Estimates, from a fitted model

For each compound: ML-estimated phononic thermal conductivity [W m⁻¹ K⁻¹]; ML-estimated thermal conductivity [W/(cm K)]; ML-estimated CTE [10⁻⁶/K]; ML-estimated Debye temperature Θ_D [K]
YbCd1.9Zn0.1Sb2 1.60 0.0161 15.4 181
BaAgSbO3 1.21 0.0110 13.3 217
Mg3B 5.3 0.74 16.4 497
MnTi(NO)2 7.8 0.0431 8.0 484
DyAsS 5.5 0.0316 12.6 325
TmInAu 3.55 0.174 13.7 220
YbSe2As2 2.21 0.0142 14.6 204
TaPtBi 3.75 0.0275 8.1 201
MnCr2Si2 9.2 0.060 12.2 635
BaAg(BS2)3 0.84 0.0116 14.0 219
Ru2SbAs 3.76 0.051 10.7 301
YIn5Pd 2.13 0.420 16.8 230
LaNi0.798S0.042Bi2.04 1.40 0.093 14.8 189
EuPbCu2Se4 0.97 0.0087 13.6 179
RuGe0.15Sb2Te0.85 1.29 0.0204 11.2 246
Ge2STe 1.20 0.0102 14.1 201
Cs9Sr3AlSb6 0.350 0.00407 29.8 119
CsFeAs 2.35 0.0293 23.4 176
MgAgP (Pnma, No. 62) 1.67 0.0191 17.4 325
SiYO3 (R-3, No. 148) 7.9 0.072 5.3 527
Eu3Li4Sb4 1.59 0.0213 19.9 220
Pr0.2Cs0.8Ni0.79Bi1.98 0.68 0.0326 23.0 126
Cs6GaP3 (P2_1/m, No. 11) 0.434 0.0053 31.2 131
Sr3Si2Pt4 2.93 0.150 11.6 221
Eu0.96Ru4Sb11.343Sn0.597 1.70 0.0202 10.8 260
CoSi0.96Ge0.04 8.2 0.063 10.5 614
TlAg2PS4 0.319 0.00350 14.6 176
Sr0.08Ca0.92Pd1.97As2 (I4/mmm) 2.06 0.346 18.5 275
CsCd4P3 1.00 0.0145 21.6 210
Ta0.81Co0.99Rh0.01Sb 2.98 0.0402 8.7 331
Cu0.008Ag0.002Bi2Te2Se (R-3m) 0.89 0.0086 15.6 162
NbTl2S3 0.87 0.0065 19.4 152